# Learned estimates of DFT results (not first-principles results)

When Cr3ZnC [Pm-3m, #221] is calculated with ML-DFT-r2SCAN, the ωp is 2.34 eV.